| Compound | Symmetry | Functional | Remark | Result |
|---|---|---|---|---|
| Al0.7Nb0.3O1.8/1L-MoTe2 insulator-semiconductor interface | - | ML-r2SCAN with hybrid band edges | a learned potential made the glass; this method failed a lab check | conduction band discontinuity ΔE_c (positive if higher in the insulator) 0.6 eV |
| Cs2Ag2PuSe4 | C2/m | ML-HSE06 | - | estimated band gap E_g 0.8 eV |
| Sr6Li4GeBi2O15 | P-6 | ML-r2SCAN | without LO-TO splitting | highest optical phonon frequency at Γ 727 1/cm |
| Hf2N2S(0001) with a Ta2Si(101) overlayer | - | ML-r2SCAN+rVV10 with HSE06 band edges | this method failed a lab check | electron Schottky barrier 0.1 eV |